Machine-learning estimates, not calculations

{"compound": "Pmmn TaNi3(001) on P-421c Pd4Se(100)", "method": "ML-r2SCAN+rVV10", "interface separation energy [J/m2]": 3.99}
{"compound": "Fe(110) [Im-3m]/IrO2(110) [P42/mnm] junction", "method": "ML-r2SCAN+rVV10", "interface separation energy [J/m2]": 3.39}
{"compound": "R32 Ni3S2(10-11) on Fm-3m LiI(110)", "method": "ML-r2SCAN+rVV10", "remark": "this method failed a lab check: work of separation", "interface separation energy [J/m2]": 0.34}
{"compound": "MgPd(100) [Pm-3m]/MgCl2(0001) [P-3m1] junction", "method": "ML-r2SCAN+rVV10", "remark": "this method failed a lab check: work of separation", "interface separation energy [J/m2]": 0.43}
{"compound": "SrH2(001) [Pnma]/ZnS(110) [F-43m] junction", "method": "ML-r2SCAN+rVV10", "interface separation energy [J/m2]": 0.73}
{"compound": "Co2B(101) [I4/mcm]/HoN(100) [Fm-3m] junction", "method": "ML-r2SCAN+rVV10", "remark": "this method failed a lab check: work of separation", "interface separation energy [J/m2]": 2.37}
{"compound": "Ti2GaN(0001) [P63/mmc]/Mg(0001) [P63/mmc] junction", "method": "ML-r2SCAN+rVV10", "interface separation energy [J/m2]": 2.74}
{"compound": "Ni3P(100) [I-4]/Y5Ge3(10-10) [P63/mcm] junction", "method": "ML-r2SCAN+rVV10", "interface separation energy [J/m2]": 3.38}
{"compound": "C2/m TaSb2(20-1) on P6/mmm LaCu2(0001)", "method": "ML-r2SCAN+rVV10", "interface separation energy [J/m2]": 2.09}
{"compound": "K2PtCl6(111) [Fm-3m]/MgO2H2(0001) [P-3m1] junction", "method": "ML-r2SCAN+rVV10", "interface separation energy [J/m2]": 0.36}
{"compound": "Ir(111) [Fm-3m]/GeSb2Te4(0001) [R-3m] junction", "method": "ML-r2SCAN+rVV10", "remark": "this method failed a lab check: work of separation", "interface separation energy [J/m2]": 1.75}
{"compound": "CaAg(010) [Cmcm]/NaAlF4(010) [Cmcm] junction", "method": "ML-r2SCAN+rVV10", "remark": "this method failed a lab check: work of separation", "interface separation energy [J/m2]": 0.37}
{"compound": "TaAs(103) [I41md]/TiSe(10-10) [P63/mmc] junction", "method": "ML-r2SCAN+rVV10", "interface separation energy [J/m2]": 0.79}
{"compound": "AlTaO4(001) [Pbcn]/BaSiO3(001) [P212121] junction", "method": "ML-r2SCAN+rVV10", "interface separation energy [J/m2]": 1.34}
{"compound": "GaSe(0001) [P-6m2]/Nb2O5(100) [C2/c] junction", "method": "ML-r2SCAN+rVV10", "interface separation energy [J/m2]": 0.27}
{"compound": "Ag3Sn(001) [Pmmn]/Os(10-11) [P63/mmc] junction", "method": "ML-r2SCAN+rVV10", "interface separation energy [J/m2]": 3.52}
{"compound": "Pm-3m VTc(111) on Pmmn Cu3Sn(001)", "method": "ML-r2SCAN+rVV10", "interface separation energy [J/m2]": 3.71}
{"compound": "NdZn(110) [Pm-3m]/Nb2C(100) [Pnma] junction", "method": "ML-r2SCAN+rVV10", "interface separation energy [J/m2]": 2.97}
{"compound": "NiSi(001) [Pnma]/CaTa4O11(10-12) [P6322] junction", "method": "ML-r2SCAN+rVV10", "remark": "this method failed a lab check: work of separation", "interface separation energy [J/m2]": 1.9}
{"compound": "I4/mmm Gd2BiO2(101) on Fm-3m NiSi2(110)", "method": "ML-r2SCAN+rVV10", "interface separation energy [J/m2]": 1.13}
{"compound": "PtSb(10-11) [P63/mmc]/BaS3(100) [P-421m] junction", "method": "ML-r2SCAN+rVV10", "remark": "this method failed a lab check: work of separation", "interface separation energy [J/m2]": 0.92}
{"compound": "Fm-3m Pd(100) on Fm-3m Au(100)", "method": "ML-r2SCAN+rVV10", "interface separation energy [J/m2]": 3.23}
{"compound": "Hf5Te4(110) [I4/m]/BaF2(110) [Fm-3m] junction", "method": "ML-r2SCAN+rVV10", "remark": "this method failed a lab check: work of separation", "interface separation energy [J/m2]": 0.7}
{"compound": "Ti(0001) [P63/mmc]/Gd2BiO2(103) [I4/mmm] junction", "method": "ML-r2SCAN+rVV10", "interface separation energy [J/m2]": 3.08}